Predictions of a model fitted to DFT for real and hypothetical materials

ML-r2SCAN+rVV10 run on Sr2BiMgS5 (space group #36) finished: D_calc = 4.4 g/cm³
ML-r2SCAN run on Ti5MoMn6 (space group Immm) finished: ρλ along the most favorable axis = 8 ×10⁻¹⁶ Ω m²
ML-r2SCAN+rVV10 shifted to the HSE06 gap run on P2N7H12F (space group #2) finished: RI (long-wavelength limit) = 1.59
ML-r2SCAN+rVV10 run on Y12SiSn3Te2C2S4 (space group #1) finished: intensity reflection coefficient at 450 nm = 34 %
ML-r2SCAN run on LaGeAl6 (space group P4/mmm) finished: Poisson ratio (ν) = 0.31
ML-r2SCAN run on ReRuAl (space group #99) finished: intensity reflection coefficient at 633 nm = 54 %
ML-r2SCAN run on WIr5 (space group #65) finished: magnetization = 0.03 T
ML-r2SCAN+rVV10 run on Zn2SiSe2S (space group #44) finished: D_calc = 4.4 g/cm³